Estimates, from a fitted model

ML-estimated E_g [eV]
Si0.92Ga0.08Sn is 0.77
TbAgSeO is 2.1
SrYFeO4 is 2.2
AlBi2O4Cl is 2.9
TaTl2Pb4Cl15 is 3.7
Cs3TmH6 is 3.8
Ag6PO5Br is 2.1
Ba9S16Ta2 is 2.1
Co0.55Ni0.45TiO3 is 2.3
BaEu2Ga2SiSe9 is 1.9
silane is 9.6
Ag1.97Na0.03BiO3 is 1.4
Hf2Ni3Se7 is 0.50
Ba0.92Sr0.08TiSeS2 is 0.38
Sr2LiAlS4 is 3.9
CoIO is 2.2